Properties predicted by machine learning for real and hypothetical materials (not first-principles results)

| crystal | symmetry | system | functional | E_vac − EF [eV] |
|---|---|---|---|---|
| (11-22) Nb5N6 surface | P63/mcm | - | ML-r2SCAN | 3.71 |
| (110) Mg3IrZn2 surface | P2/m | - | ML-r2SCAN | 3.84 |
| GdNi2Al3 | P6/mmm | (10-11) surface | ML-r2SCAN | 3.99 |
| (01-12) Zr2SeO2 surface | P-3m1 | - | ML-r2SCAN | 3.01 |